Surrogate-model predictions

surrogate r²SCAN+rVV10 gives tetragonal barium tungstate (112) covered by cubic actinium dihydride (111) (remark: this method failed a lab check: work of separation) a work of separation of 0.86 J/m².